Machine-learning estimates, not calculations

ML-estimated r2SCAN+rVV10 run on cubic YPt2 (111)/cubic AgI (111)A (remark: this method failed a lab check: work of separation) finished: ideal work of separation = 1.62 J m-2
ML-estimated r2SCAN+rVV10 run on cubic Al (111)/cubic RhSi (110) finished: ideal work of separation = 2.12 J m-2
ML-estimated r2SCAN+rVV10 run on TiSi2 (010) (Cmcm)/cubic YIr2 (100) finished: ideal work of separation = 4.06 J m-2
ML-estimated r2SCAN+rVV10 run on tetragonal Nb3B2 (100)/cubic Pb (100) finished: ideal work of separation = 2.12 J m-2